Surrogate-model predictions

Crystal; Method; Remark; Work of separation [J/m²]
Pmc21 AlInN2(100) [wurtzite (11-20)] on Pnma TcP3(100); ML-r2SCAN+rVV10; -; 2.2
Sb(0001) bonded to molybdite-type MoO3(100); ML-r2SCAN+rVV10; this method failed a lab check: a work of adhesion's change between two substrates; 0.42
film of rhombohedral Y2C(0001) on monoclinic TaTe2(20-1); ML-r2SCAN+rVV10; -; 2.41
Im-3m W(110) on P21/c La2Si2O7(011); ML-r2SCAN+rVV10; this method failed a lab check: work of separation; 0.97
film of trigonal CaO2H2(0001) on rhombohedral GaF3(0001); ML-r2SCAN+rVV10; -; 0.53
Pm-3m MgPd(110) on I4/mmm Ca4P2O(001); ML-r2SCAN+rVV10; this method failed a lab check: work of separation; 1.31
film of cubic AgI(110) on cubic NbFeSb(110); ML-r2SCAN+rVV10; -; 1.17
film of cubic Ca(110) on cubic CaF2(110); ML-r2SCAN+rVV10; this method failed a lab check: work of separation; 1.27
Nb(110) on Nb2O5(110) (B-type pentoxide structure); ML-r2SCAN+rVV10; this method failed a lab check: a work of adhesion's change between two substrates; 2.57
film of monoclinic Ni5Ge3(110) on orthorhombic Cu2CdSiSe4(110); ML-r2SCAN+rVV10; this method failed a lab check: work of separation; 1.16
film of orthorhombic Y3Ge5(011) on orthorhombic AlInN2(100) [wurtzite (11-20)]; ML-r2SCAN+rVV10; this method failed a lab check: work of separation; 2.25
film of hexagonal ThIr5(0001) on hexagonal Ti(10-11); ML-r2SCAN+rVV10; -; 7.03
film of hexagonal PtSn(10-10) on tetragonal YB4(100); ML-r2SCAN+rVV10; -; 2.14
P213 RhSi(111) on P-3m1 Sb2Te(0001); ML-r2SCAN+rVV10; -; 1.75
P63/mmc Ti(0001) on I4/mmm ZrAl3(101); ML-r2SCAN+rVV10; -; 3.8
film of monoclinic Ni3Sn4(20-1) on orthorhombic Rb2PtS2(011); ML-r2SCAN+rVV10; this method failed a lab check: work of separation; 0.55
film of cubic Fe4N(100) on cubic KH(110); ML-r2SCAN+rVV10; this method failed a lab check: work of separation; 1.05
film of tetragonal WSi2(001) on cubic ThRh3(100); ML-r2SCAN+rVV10; -; 5.61
Fm-3m VN(100) on Fm-3m PrH2(110); ML-r2SCAN+rVV10; -; 1.58
film of rhombohedral Y2C(10-14) on cubic K(110); ML-r2SCAN+rVV10; -; 0.5
film of tetragonal FePt(001) on rhombohedral PdCoO2(0001); ML-r2SCAN+rVV10; -; 4.75
film of monoclinic BiVO4(11-1) on cubic CaF2(111); ML-r2SCAN+rVV10; -; 0.42
P6422 TaSi2(10-10) on P-3m1 Ta2C(0001); ML-r2SCAN+rVV10; -; 4.35
film of hexagonal Hf(10-11) on cubic Mo(110); ML-r2SCAN+rVV10; -; 4.87
film of cubic LiZn(100) on cubic SiC2N4(100); ML-r2SCAN+rVV10; this method failed a lab check: work of separation; 1.64
film of cubic Nb(110) on cubic LaMg2(110); ML-r2SCAN+rVV10; -; 2.4
film of cubic ThGe(100) on orthorhombic SrSi6N8(100); ML-r2SCAN+rVV10; this method failed a lab check: work of separation; 1.86
film of trigonal MgO2H2(0001) on monoclinic GdTaO4(001); ML-r2SCAN+rVV10; -; 0.61
P-6m2 ZrTe(10-11) on P6/mmm HfB2(11-20); ML-r2SCAN+rVV10; -; 3.35
film of cubic HoHg(100) on orthorhombic HfTe5(010); ML-r2SCAN+rVV10; -; 2.34
film of tetragonal Zr2Si(101) on tetragonal Hf2Si(101); ML-r2SCAN+rVV10; -; 4.85
Pm-3m MgAg(110) on P42/mnm ZnF2(110); ML-r2SCAN+rVV10; this method failed a lab check: work of separation; 1.13